Estimated by a model fitted to DFT

| crystal | symmetry | case | method | remark | result |
|---|---|---|---|---|---|
| monoclinic ZnGaInO4 | #10 | tellurium at the oxygen position complexed with iron at the zinc position, modeled as an ordered alloy | ML-estimated HSE06 | - | binding energy Eb (neutral pair from neutral constituents, isolated defects minus complex) 0.32 eV |
| Si | - | palladium substitutional complexed with an iodine substitutional | estimated HSE06 | shallow levels aren't counted | (+1/0) defect level above the top of the valence band 0.9 eV |